Within ML-r2SCAN+rVV10, RbSeH(20-3) surface in P2$_{1}$/m, monoclinic is found to have an ionization potential of 4.5 eV.